Values estimated by a neural network for known or invented materials (not simulated directly).

Calculations on amorphous Al-B-O (cation ratio Al:B = 66:34) with ML-r2SCAN+rVV10 (remark: a learned potential made the glass) yield a Young's modulus of 119 GPa.

With ML-r2SCAN meta-GGA, we obtain for amorphous Fe-Co-Nb (19 at.% Co and 13 at.% Nb, balance Fe) (remark: a learned potential made the glass; the modulus is about 15% above a fully relaxed glass's) a Young's modulus of 150 GPa.

With ML-r2SCAN+rVV10, we obtain for amorphous Sb14Si8Se50In28 (remark: a learned potential made the glass) a Young's modulus of 28 GPa.

With ML-r2SCAN+rVV10, we obtain for amorphous Si91Sn9 oxynitride with 75% N (remark: a learned potential made the glass) a Young's modulus of 198 GPa.

With ML-r2SCAN+rVV10, we obtain for amorphous Si58Al30Ca12 oxide (remark: a learned potential made the glass) a Young's modulus of 77 GPa.

Calculations on amorphous hafnium lanthanum yttrium silicon oxide (La/(Hf+La+Y+Si) = 0.18, Y/(Hf+La+Y+Si) = 0.15, Si/(Hf+La+Y+Si) = 0.13) with ML-r2SCAN+rVV10 (remark: a learned potential made the glass) yield a Young's modulus of 116 GPa.

Calculations on amorphous PNbON (24.1 at.% P, 6 at.% Nb, 58.7 at.% O and 11.2 at.% N) with ML-r2SCAN+rVV10 (remark: a learned potential made the glass) yield a Young's modulus of 71 GPa.

Calculations on amorphous tellurium niobium hafnium oxide (Nb/(Te+Nb+Hf) = 0.34, Hf/(Te+Nb+Hf) = 0.2) with ML-r2SCAN+rVV10 (remark: a learned potential made the glass) yield a Young's modulus of 65 GPa.

Calculations on amorphous GaTeSe8 with ML-r2SCAN+rVV10 (remark: a learned potential made the glass) yield a Young's modulus of 16 GPa.

With ML-r2SCAN+rVV10, we obtain for amorphous Al77Si19B4 oxide (remark: a learned potential made the glass) a Young's modulus of 133 GPa.

With ML-r2SCAN+rVV10, we obtain for amorphous tin tantalum zinc oxide (Ta/(Sn+Ta+Zn) = 0.2, Zn/(Sn+Ta+Zn) = 0.1) (remark: a learned potential made the glass) a Young's modulus of 119 GPa.

Calculations on amorphous Te-Si-Sn (31 at.% Si and 17 at.% Sn, balance Te) with ML-r2SCAN+rVV10 (remark: a learned potential made the glass) yield a Young's modulus of 24 GPa.

Calculations on amorphous phosphorus tantalum yttrium oxide (Ta/(P+Ta+Y) = 0.26, Y/(P+Ta+Y) = 0.1) with ML-r2SCAN+rVV10 (remark: a learned potential made the glass) yield a Young's modulus of 63 GPa.

Calculations on amorphous LuAlON (32.6 at.% Lu, 10.9 at.% Al, 39 at.% O and 17.5 at.% N) with ML-r2SCAN+rVV10 (remark: a learned potential made the glass) yield a Young's modulus of 127 GPa.

Calculations on amorphous Ta-In-Te (30 at.% In and 23 at.% Te, balance Ta) with ML-r2SCAN+rVV10 (remark: a learned potential made the glass) yield a Young's modulus of 66 GPa.

With ML-r2SCAN+rVV10, we obtain for amorphous Si76Ge19Al5 oxide (remark: a learned potential made the glass) a Young's modulus of 64 GPa.

With ML-r2SCAN+rVV10, we obtain for amorphous Al44Sc34Si22 oxynitride with 5% N (remark: a learned potential made the glass) a Young's modulus of 124 GPa.

With ML-r2SCAN+rVV10, we obtain for amorphous C67H19Si6Mg8 at 1.987 g/cm³ (remark: a learned potential made the glass) a Young's modulus of 140 GPa.

Calculations on amorphous Ni53Al25Hf22 with ML-r2SCAN meta-GGA (remark: a learned potential made the glass; the modulus is about 15% above a fully relaxed glass's) yield a Young's modulus of 124 GPa.

Calculations on amorphous Ge-S-Sb (30 at.% S and 27 at.% Sb, balance Ge) with ML-r2SCAN+rVV10 (remark: a learned potential made the glass) yield a Young's modulus of 41 GPa.

Calculations on amorphous Al70P21Hf9 oxide with ML-r2SCAN+rVV10 (remark: a learned potential made the glass) yield a Young's modulus of 121 GPa.

With ML-r2SCAN+rVV10, we obtain for amorphous Ba41Bi40Se19 oxide (remark: a learned potential made the glass) a Young's modulus of 32 GPa.

Calculations on amorphous Zr–Al–Y–O–N (24 at.% Zr, 11.4 at.% Al, 6.7 at.% Y, 23.8 at.% O and 34.2 at.% N) with ML-r2SCAN+rVV10 (remark: a learned potential made the glass) yield a Young's modulus of 144 GPa.

Calculations on amorphous B46Al31La23 oxide with ML-r2SCAN+rVV10 (remark: a learned potential made the glass) yield a Young's modulus of 75 GPa.

Calculations on amorphous Al-H (14 at.% H, balance Al, 1.620 g/cm3) with ML-r2SCAN+rVV10 (remark: a learned potential made the glass) yield a Young's modulus of 59 GPa.

With ML-r2SCAN+rVV10, we obtain for amorphous PZrON (18 at.% P, 15.9 at.% Zr, 45 at.% O and 21.2 at.% N) (remark: a learned potential made the glass) a Young's modulus of 108 GPa.

With ML-r2SCAN+rVV10, we obtain for amorphous Te69Al16Mo12Hf3 oxide (remark: a learned potential made the glass) a Young's modulus of 51 GPa.

With ML-r2SCAN+rVV10, we obtain for amorphous In43Sn28Ga29 oxide (remark: a learned potential made the glass) a Young's modulus of 117 GPa.

With ML-r2SCAN+rVV10, we obtain for amorphous Sb-Se-Si (31 at.% Se and 6 at.% Si, balance Sb) (remark: a learned potential made the glass) a Young's modulus of 26 GPa.

With ML-r2SCAN+rVV10, we obtain for amorphous Y-Al-La-B-O (cation ratio Y:Al:La:B = 44:31:13:12) (remark: a learned potential made the glass) a Young's modulus of 104 GPa.

With ML-r2SCAN+rVV10, we obtain for amorphous Ge53Si23Se24 (remark: a learned potential made the glass) a Young's modulus of 68 GPa.

Calculations on amorphous S-Sb-Ge (34 at.% Sb and 15 at.% Ge, balance S) with ML-r2SCAN+rVV10 (remark: a learned potential made the glass) yield a Young's modulus of 23 GPa.